| compound | symmetry | case | functional | remark | result |
|---|---|---|---|---|---|
| orthorhombic C₃SiO₈ | Immm, #71 | - | ML-r2SCAN | - | Young's modulus 35.5 GPa |
| a-Si₀.₆₇Sr₀.₂Y₀.₁₃Ox | - | - | ML-r2SCAN+rVV10 | a learned potential made the glass | mean coordination of the cations 4.87 |
| tetragonal BeZnSi₂As₄ | I-4, #82 | - | ML-r2SCAN | - | Poisson ratio 0.220 |
| Sc2TaAlN | P4/mmm | - | ML-r2SCAN | - | interband ε2 (1 eV) 17.5 |
| tetragonal TiSi₂Sb₂Pd₁₂Rh | P4/mmm, #123 | - | ML-r2SCAN | - | sunlight absorbed by an opaque piece 38.7 % |
| monoclinic C₁₀H₁₄O₂ | P2₁, #4 | - | ML-r2SCAN+rVV10 | - | cohesive energy 4.70 eV/atom |
| orthorhombic AgTlSm₂Te₄ | Cmcm, #63 | - | ML-r2SCAN+rVV10 | - | electron density of states mass 1.03 m_e |
| trigonal HfTaAl₂Zn₂Pd₁₄ | P3m1, #156 | - | ML-r2SCAN | - | permittivity at 633 nm (ε2) 30.3 |
| hexagonal Rb₂TiZr₃O₉ | P6₃/m, #176 | (10-10) surface plane, from the bulk band edges | ML-r2SCAN | - | electron affinity 1.85 eV |
| monoclinic Bi₃Mg₈ | C2/m, #12 | - | ML-r2SCAN | - | sunlight absorbed by an opaque piece 36.1 % |
| hexagonal CsAcTe₂ | P6₃/mmc, #194 | - | ML-r2SCAN and r2SCAN+rVV10 | - | highest polar longitudinal frequency 141 cm-1 |
| monoclinic K₂Hg₂PdI₈ | C2/m, #12 | - | ML-r2SCAN+rVV10 | - | predicted least direct gap with spin-orbit coupling 1.25 eV |